Estimates, from a fitted model

Columns: ML-estimated coefficient of thermal conductivity [W/(m K)]; ML-estimated volume per atom [Å³]; ML-estimated highest optical phonon frequency [cm-1]; ML-estimated enthalpy of formation from the elements [eV/at.]; ML-estimated melting point [K]
NaLaSO | 3.07, 20.2, 422, -2.63, 1683
Co2MoGe4 | 15.3, 14.22, 322, -0.19, 1310
Cs3Sb2I6Br3 (No. 164) | 0.272, 43.4, 183, -1.08, 868
Ho1.99Ni0.01O3 | 8.5, 14.80, 603, -3.91, 2706
MgB1.98C0.02 | 103, 9.60, 749, -0.23, 2006
MgSnSb2 | 4.02, 33.6, 263, -0.21, 786
Co3SiTe2As6S12 | 1.43, 22.3, 504, -0.31, 774
SnCaS2 | 1.65, 24.0, 275, -1.45, 1337